# Approximate values from a learned model for real and hypothetical materials (not simulated directly)

With ML-r²SCAN+D3, we obtain for amorphous S8Ge3Te89 (remark: a learned potential made the glass) a predicted band gap excluding tail states of 0.9 eV.
With ML-r²SCAN+D3, we obtain for glassy Se61Si15S13Ge11 (remark: a learned potential made the glass) a predicted band gap excluding tail states of 2.0 eV.